In0.875Ga0.125As/In0.25Al0.75As on GaAs(001); ML-HSE06 + SOC (remark: this method failed a lab check); hole barrier from the first layer into the second 0.60 eV
film of a-LaYO₃ on GaN; ML-r²SCAN with hybrid band edges (remark: a learned potential made the glass; this method failed a lab check); electron barrier 1.59 eV
a-Sc₂O₃-In₂O₃ (molar ratio 88:12); ML-r²SCAN with HSE06's shift (remark: a learned potential made the glass; this method failed a lab check); predicted Tauc gap 5.01 eV
Co3P4O10Cl2 [C2/m]; ML-HSE06 hybrid DFT; predicted band gap 4.42 eV
two-layer PtFeSe₃; ML-r²SCAN+rVV10 (remark: this method failed a lab check); work of separation 0.377 J/m²
a-SnO₂–Al₂O₃–BaO (60.6 mol% SnO₂, 29 mol% Al₂O₃, 10.3 mol% BaO); ML-r²SCAN+rVV10 (remark: a learned potential made the glass); formation energy -2.44 eV/atom
tetragonal Ba₄HoNb₃Ge₄ [P4mm], neutral Ba vacancy, Ba-rich; ML-r2SCAN meta-GGA; formation energy 1.69 eV
orthorhombic MgTiSb₂O₈ [Immm], Sb-on-Mg antisite; ML-r²SCAN with HSE06 band edges (remark: further charges may be stable); transition level above valence band (+1/0) 3.28 eV